Surrogate-model predictions

aluminum nitride, complex of a La dopant on an Al site and a Hf dopant on an Al site (La_Al–Hf_Al)
functional: ML-DFT-HSE06
binding energy (positive means attraction) for (Hf_Al-La_Al)⁻ from Hf_Al⁻ + La_Al⁰: 0.61 eV

MgO in Fm-3m, In on Mg's site next to interstitial N
functional: ML-DFT-HSE06
binding energy (positive means attraction) for (In_Mg-N_i)²⁺ from In_Mg⁺ + N_i⁺: -0.47 eV

α-SnO in P4/nmm, Mg on Sn's site next to Si on O's site
functional: estimated DFT-HSE06
binding energy (positive means attraction) for EF at the CBM: 1.48 eV

h-BN in P63/mmc, W on B's site next to a vacancy of N
functional: estimated DFT-HSE06
binding energy (positive means attraction) for neutral pair from neutral constituents: 4.96 eV

silicon, complex of the Ni interstitial and a substitutional Ge impurity (Ni_i–Ge_Si)
functional: ML-DFT-HSE06
binding energy (positive means attraction) for (Ge_Si-Ni_i)⁰ from Ge_Si⁰ + Ni_i⁰: -0.07 eV

wurtzite ZnO in P63mc, Na on Zn's site next to Y on Zn's site
functional: ML-estimated DFT-HSE06
binding energy (positive means attraction) for (Na_Zn-Y_Zn)⁰ from Na_Zn⁻ + Y_Zn⁺: 0.5 eV

alpha-quartz SiO2 in P3221, Al on Si's site next to Nb on Si's site
functional: ML-predicted DFT-HSE06
binding energy (positive means attraction) for (Al_Si-Nb_Si)⁺ from Al_Si⁰ + Nb_Si⁺: 0.32 eV

zinc telluride, complex of a Li dopant on a Zn site and a Li dopant on a Zn site (Li_Zn–Li_Zn)
functional: estimated DFT-HSE06
binding energy (positive means attraction) for (Li_Zn-Li_Zn)²⁻ from Li_Zn⁻ + Li_Zn⁻: -0.38 eV

alpha-Al2O3 in R-3c, Te on O's site next to interstitial Li
functional: estimated DFT-HSE06
binding energy (positive means attraction) for neutral pair from neutral constituents: 0.56 eV

cuprite (copper(I) oxide), complex of an Y dopant on a Cu site and a Cl dopant on an O site (Y_Cu–Cl_O)
functional: ML-estimated DFT-HSE06
binding energy (positive means attraction) for EF at the CBM: -0.02 eV

gallium antimonide, complex of the N interstitial and a Te dopant on a Sb site (N_i–Te_Sb)
functional: surrogate DFT-HSE06
binding energy (positive means attraction) for (Te_Sb-N_i)⁰ from Te_Sb⁺ + N_i⁻: 0.57 eV

cadmium telluride, complex of a La dopant on a Cd site and a Hf dopant on a Cd site (La_Cd–Hf_Cd)
functional: estimated DFT-HSE06
binding energy (positive means attraction) for EF at the VBM: -0.46 eV